Machine-learning estimates, not calculations

| crystal | method | remark | ideal work of separation [J m⁻²] |
|---|---|---|---|
| Nb(110)/fluorite-type SrF2(111) | ML-estimated r2SCAN+rVV10 | this method failed a lab check: a work of adhesion's change between two substrates | 0.59 |
| orthorhombic CaTiO3(010)/orthorhombic Na3AgO2(001) stack | ML-estimated r2SCAN+rVV10 | - | 1.65 |